Output of a DFT surrogate (not simulated directly).

Compound, Symmetry, System, Method, κ_lat (grain size 100 nm) [W/(m K)]
CaFeSiO5, C2/c, at 300 K, ML-DFT-r2SCAN, 3.26
Ca6Co3Sb3Mo2O22, P321, at 300 K, ML-r²SCAN+U, 1.62
magnesium copper chromium oxide (MgCu₃Cr₈O₁₆), No. 115, at 300 K, ML-r²SCAN+U, 5.9
lithium molybdenum sulfide (Li₂Mo₃S₄), No. 2, at 300 K, ML-r²SCAN+rVV10, 2.07
lanthanum iron scandium selenide (La₃FeScSe₇), No. 173, at 300 K, ML-DFT-r2SCAN, 0.60
Na₃BP₂O₈, No. 15, at 300 K, ML-DFT-r2SCAN, 1.38
lithium niobium oxide (LiNb₈O₁₄), No. 55, at 300 K, ML-r²SCAN+U, 3.58
Gd₂O₂Se, No. 164, at 300 K, ML-DFT-r2SCAN, 8.2
ZnSO4, Cmcm, at 300 K, ML-DFT-r2SCAN, 2.63
SrHfMg3O6, P212121, at 300 K, ML-DFT-r2SCAN, 2.34
yttrium copper selenide (Y₂CuSe₄), No. 14, at 300 K, ML-DFT-r2SCAN, 0.64
silver lanthanum fluoride (Ag₂LaF₅), No. 71, at 300 K, ML-DFT-r2SCAN, 1.34
manganese copper tin oxide (MnCu₅Sn₃O₁₀), No. 166, at 300 K, ML-r²SCAN+U, 4.9
K₄Sr₂Mg₂SbP₃, No. 2, at 300 K, ML-r²SCAN+rVV10, 1.03
KBO2, I-42d, at 300 K, ML-DFT-r2SCAN, 4.18
SrCrO4, C2/m, at 300 K, ML-DFT-r2SCAN, 1.10
SrY₂MgMnF₁₄, No. 2, at 300 K, ML-DFT-r2SCAN, 1.33
SrTi2SnO6, P63, at 300 K, ML-DFT-r2SCAN, 2.12
samarium chromium tungsten oxide (SmCrWO₆), No. 163, at 300 K, ML-r²SCAN+U, 3.50
KLuMn₅Ge₄O₂₀, No. 166, at 300 K, ML-DFT-r2SCAN, 5.9
MgGaInTe₂Se₂, No. 12, at 300 K, ML-r²SCAN+rVV10, 2.17
Mg₈SiGeP₈, No. 4, at 300 K, ML-DFT-r2SCAN, 2.27
Mn₃Si₂Te₆, No. 163, at 300 K, ML-r²SCAN+rVV10, 0.98
strontium vanadium gallium oxide (SrV₂Ga₁₂O₂₂), No. 5, at 300 K, ML-DFT-r2SCAN, 2.45
strontium tin selenide (SrSnSe₃), No. 62, at 300 K, ML-r²SCAN+rVV10, 1.39
Ba₄Ge₃O₁₀, No. 64, at 300 K, ML-r²SCAN+U, 1.20
CaGa₂O₃(O₂), No. 59, at 300 K, ML-r²SCAN+U, 3.49
RbScH₂As₂O₈, No. 15, at 300 K, ML-DFT-r2SCAN, 1.09
silver cadmium gallium selenide (AgCd₂GaSe₄), No. 121, at 300 K, ML-r²SCAN+rVV10, 0.91
AcPrH₂Br₂Cl₂, No. 2, at 300 K, ML-r²SCAN+rVV10, 1.81
thallium platinum chloride (TlPt₂Cl₃), No. 166, at 300 K, ML-DFT-r2SCAN, 0.62
CuScSeS, No. 24, at 300 K, ML-DFT-r2SCAN, 1.49